Surrogate-model predictions

compound	functional	remark	result
tetragonal RuO2(100) grown on orthorhombic ZnAs(010)	estimated r2SCAN+rVV10	this method failed a lab check: work of separation	separation work 1.52 J m-2
Sc(0001) on Mo2N(001) (anti-anatase structure)	estimated r2SCAN+rVV10	this method has passed no lab check, and failed one on pairs that react	ideal work of separation (W_sep) 3.82 J m-2
hexagonal PtSn(10-11) grown on cubic Ti3InN(100)	estimated r2SCAN+rVV10	-	separation work 3.21 J m-2
film of Sr(001) on rock salt-type CaO(110)	estimated r2SCAN+rVV10	this method failed a lab check: a work of adhesion's change between two substrates	ideal work of separation (W_sep) 1.1 J m-2
cubic ScNi2(100) grown on HfO2(100) (Pca21)	estimated r2SCAN+rVV10	this method failed a lab check: work of separation	separation work 2.47 J m-2
SiC(110) (F-43m) grown on orthorhombic Bi2SiO5(100)	estimated r2SCAN+rVV10	-	separation work 3.08 J m-2
rhombohedral CuAlO2(11-20) grown on orthorhombic Sr2Ta2O7(010)	estimated r2SCAN+rVV10	-	separation work 0.97 J m-2
P6/mmm TiB2(0001) on Pm-3m LaMg(110)	estimated r2SCAN+rVV10	-	separation work 3.69 J m-2
cubic YRh2(110) grown on cubic C(110)	estimated r2SCAN+rVV10	this method failed a lab check: work of separation	separation work 4.46 J m-2
monoclinic ZrTe3(001) grown on orthorhombic ZnCl2(110)	estimated r2SCAN+rVV10	this method failed a lab check: work of separation	separation work 0.2 J m-2
cubic La(111) grown on orthorhombic PbO(100)	estimated r2SCAN+rVV10	this method failed a lab check: work of separation	separation work 0.75 J m-2
R-3m Ti5Al2C3(0001) on Fd-3m LaRh2(111)	estimated r2SCAN+rVV10	-	separation work 3.23 J m-2
tetragonal Ni3P(110) grown on tetragonal LaCuOSe(100)	estimated r2SCAN+rVV10	this method failed a lab check: work of separation	separation work 1.16 J m-2
tetragonal Pt2Si(101) grown on monoclinic Ta2Te3(20-1)	estimated r2SCAN+rVV10	-	separation work 0.94 J m-2
P-43n Ag3PO4(110) on Fddd Sc2Te3(001)	estimated r2SCAN+rVV10	-	separation work 1.18 J m-2
rhombohedral Pd20Te7(01-12) grown on hexagonal Pt2Si3(10-10)	estimated r2SCAN+rVV10	-	separation work 2.54 J m-2